Machine-learning estimates, not calculations

B35 CoSn(10-10) covered by tetragonal TiAl(101) / ML-predicted r2SCAN+rVV10 / work of separation: 3.1 J/m²